Rough figures, taken from calculations and perturbed at random

crystal, space group, case, functional, remark, result
monoclinic ZrO2, P21/c, Ge on Zr's site next to Y on Zr's site, approximate HSE06 hybrid DFT, -, "complex binding energy ((Ge_Zr-Y_Zr)^-1 formed from Ge_Zr^0 + Y_Zr^-1, energy released on pairing) 0.39 eV"
GaP (gallium monophosphide), -, nitrogen–vacancy complex (N_P–V_Ga), approximate HSE06 hybrid DFT, N_P–v_Ga can rearrange into a lower defect; v_Ga can rearrange into a lower defect, "complex binding energy (neutral pair from neutral constituents, energy released on pairing) 0.22 eV"
BeO, P63mc, "Ta migration by the interstitial mechanism, wurtzite, charge +2, unpaired electrons: 1", approximate HSE06 hybrid DFT, -, (0 0 1) in-plane migration barrier 2.07 eV
GaN (gallium mononitride), -, indium–vacancy complex (In_Ga–V_Ga), approximate HSE06 hybrid DFT, In_Ga–v_Ga(+1) can rearrange into a lower defect; In_Ga–v_Ga can rearrange into a lower defect, "complex binding energy ((In_Ga-V_Ga)^+1 formed from In_Ga^0 + V_Ga^+1, energy released on pairing) -0.08 eV"
β-gallium sesquioxide, C2/m, "diffusion of the Ti_Ga-V_Ga complex, 2- charge state", approximate r2SCAN meta-GGA, -, energy barrier for migration along [0 1 0] 2.82 eV
monoclinic hafnium(IV) oxide, P21/c, "diffusion of the N_O-V_O complex, 1- charge state", approximate r2SCAN meta-GGA, -, energy barrier for migration along [0 1 0] 2.97 eV
HfSiO4 (hafnium(IV) silicate), I41/amd, aluminum–yttrium complex (Al_Si–Y_Hf), approximate HSE06 hybrid DFT, -, "complex binding energy ((Al_Si-Y_Hf)^-2 formed from Al_Si^-1 + Y_Hf^-1, energy released on pairing) -0.22 eV"
anatase titanium(IV) oxide, I41/amd, "zinc interstitial migration, 2+ charge state", approximate HSE06 hybrid DFT, -, migration barrier for 3D diffusion 0.48 eV
ZnSe (zinc monoselenide), -, "platinum interstitial migration, neutral charge state", approximate r2SCAN meta-GGA, -, migration barrier for 3D diffusion 0.65 eV
bixbyite diindium trioxide, Ia-3, tin–vacancy complex (Sn_In–V_O), approximate HSE06 hybrid DFT, -, "complex binding energy (n-type limit, EF = Ec, energy released on pairing) -0.32 eV"
cubic yttrium sesquioxide, -, aluminum–hafnium complex (Al_Y–Hf_Y), approximate HSE06 hybrid DFT, -, (+2/+1) CTL above the VBM 0.3 eV
orthorhombic nickel monosilicide, Pnma, nitrogen interstitial migration, approximate r2SCAN meta-GGA, -, energy barrier for migration along [1 0 0] 0.95 eV